Output of a DFT surrogate for known or invented materials.

| crystal | symmetry | functional | C33 [GPa] |
|---|---|---|---|
| tetragonal F4Si | I4_1/amd, tetragonal | ML-r2SCAN | 43 |
| orthorhombic Cl2CuPd3ReS3 | Imm2, orthorhombic | ML-r2SCAN | 68 |
| rhombohedral N6Y8Zr | R-3, rhombohedral | ML-r²SCAN+rVV10 | 196 |
| hexagonal Ba2Ca3SnTi5 | P-6m2, hexagonal | ML-r2SCAN | 58 |
| monoclinic Ga4Ru2Sc3 | C2/m, monoclinic | ML-r2SCAN | 196 |
| monoclinic As4CaLa2Zr | P2/m, monoclinic | ML-r²SCAN+rVV10 | 122 |
| monoclinic HfN6Ti5 | C2/m, monoclinic | ML-r2SCAN | 511 |
| hexagonal C3SnZr4 | P6_3/mmc, hexagonal | ML-r2SCAN | 311 |
| AgInHfS3 | R-3 | ML-r2SCAN | 79 |
| monoclinic Al4Cu3Mn | C2, monoclinic | ML-r2SCAN | 218 |
| Y12CoRh5S10F2 | P4mm | ML-r2SCAN | 160 |
| KNaPrVO5 | P4/nmm | ML-r2SCAN | 117 |
| orthorhombic AcPdRh | Pnma, orthorhombic | ML-r2SCAN | 143 |
| monoclinic C8H6N3KO2 | C2/c, monoclinic | ML-r²SCAN+rVV10 | 25 |
| hexagonal Al3Pd2Zr | P6/mmm, hexagonal | ML-r2SCAN | 284 |
| tetragonal MgSbSc | P4/nmm, tetragonal | ML-r²SCAN+rVV10 | 130 |
| Y2ScGaGe | P4/mmm | ML-r2SCAN | 148 |
| Au2SnP2 | C2/m | ML-r2SCAN | 125 |
| Mg2Ti2Nb2ZnO12 | C2/m | ML-r2SCAN | 246 |
| hexagonal MnN2PSi4 | P-6m2, hexagonal | ML-r2SCAN | 274 |
| monoclinic CaInRh2Sn | P2_1/m, monoclinic | ML-r2SCAN | 135 |
| trigonal O6SiTeZn | P-31c, trigonal | ML-r2SCAN | 204 |
| orthorhombic Ca2CuLaSe4 | Cmcm, orthorhombic | ML-r2SCAN | 100 |
| monoclinic Mg2N4TiV | P2/m, monoclinic | ML-r2SCAN | 442 |
| rhombohedral Fe3O12Re3SrTi | R3, rhombohedral | ML-r²SCAN+U and HSE06 | 280 |
| orthorhombic HfIn5Rh6 | Cmmm, orthorhombic | ML-r2SCAN | 220 |
| monoclinic BiFe4O12Tb3 | Pm, monoclinic | ML-r²SCAN+U | 278 |
| tetragonal InLaTe4Zn | I-4, tetragonal | ML-r²SCAN+rVV10 and r²SCAN | 52 |
| Ti2Mn2CoRhAu2 | P-4m2 | ML-r2SCAN | 188 |
| monoclinic CuInY4 | P2_1/m, monoclinic | ML-r2SCAN | 87 |
| Ca3MoO6 | C2/m | ML-r2SCAN | 207 |
| orthorhombic Bi3PtSr | Pmn2_1, orthorhombic | ML-r2SCAN | 73 |